| formula | symmetry | system | functional | remark | result |
|---|---|---|---|---|---|
| a-Al₀.₇₈Nb₀.₂₂O₁.₇₂ | - | - | ML-r2SCAN+rVV10 | a learned potential made the glass | energy of formation -3.13 eV/atom |
| ZnTe₀.₃₁₂₅Se₀.₆₈₇₅/AlP heterojunction on GaAs₀.₅₆₂₅P₀.₄₃₇₅(001) | - | - | ML-HSE06 + SOC | this method failed a lab check | valence band offset Ev(first layer) − Ev(second layer) 0.72 eV |
| NiFe₃Y₂Ge₄ | No. 115 | - | ML-r2SCAN | - | modulus of elasticity in shear 53 GPa |
| AgSc₃Ca₃S₈ | No. 166 | - | ML-r2SCAN | - | bulk modulus B 66 GPa |
| bilayer Mn2Te5 | - | - | ML-r2SCAN+rVV10 | this method failed a lab check | W_sep 0.466 J/m² |
| YNi/ZnS(001) metal-semiconductor junction | - | - | ML-r2SCAN | - | interfacial energy γ -1.82 J/m² |
| W(100)–SnSe monolayer interface | - | - | ML-r2SCAN+rVV10 | - | ideal work of separation (unrelaxed) 4.53 J/m² |
| hexagonal YB₂(112̄0)/perovskite CaSnO₃(100) junction | - | - | ML-r2SCAN+rVV10 | this method failed a lab check | ideal work of separation 3.07 J/m² |
| rhombohedral IrF₃(101̄4) deposited on half-Heusler LiZnN(110) | - | - | ML-r2SCAN+rVV10 with HSE06 band edges | - | valence band offset Ev(film) − Ev(substrate) -0.27 eV |
| Al₆GaAuLa₈O₂₄ | No. 2 | at T = 300 K | ML-r2SCAN | - | lattice contribution to thermal conductivity in the isotopically pure limit 3.4 W/m·K |
| Ba2SnSeS5 | Cmc21 | - | ML-r2SCAN+rVV10 | - | predicted bandgap energy 0.04 eV |
| hexagonal Ti₅Si₃(0001)/monoclinic HfS₃(001) junction | - | - | ML-r2SCAN+rVV10 | this method failed a lab check | ideal work of separation 3.08 J/m² |
| a-Hf₀.₅₁Sr₀.₄₁La₀.₀₈OxNy (N/(N+O) = 0.41) | - | - | ML-r2SCAN+rVV10 | a learned potential made the glass | Young's modulus of elasticity 86 GPa |
| Pt5Ga3 | I4/mcm | - | ML-r2SCAN | - | bulk modulus B 205 GPa |
| MgSrSi | No. 62 | at T = 300 K | ML-r2SCAN | - | lattice contribution to thermal conductivity in the isotopically pure limit 3.7 W/m·K |
| amorphous Ti55As12Hf26Se7 | - | - | ML-r2SCAN+rVV10 | a learned potential made the glass | Young's modulus of elasticity 108 GPa |